Surrogate-model predictions for real and hypothetical materials (not calculations).

Crystal & Space group & Method & Result \\
\hline
Al₂Sb₅As₂Ir₈ & #156 & ML-r2SCAN & interband part of Im ε(ω) at a photon energy of 0.5 eV 38.7 \\
Zn₂CoCu₄Si₂Pt & #63 & ML-r2SCAN & cohesive energy of the solid 3.98 eV atom⁻¹ \\
Mg₆Zr₉Cu₆S₄ & #62 & ML-r2SCAN & interband part of Im ε(ω) at a photon energy of 5 eV 7.62 \\
Hf₂TiNbSe & #123 & ML-r2SCAN & interband part of Im ε(ω) at a photon energy of 2 eV 22.0 \\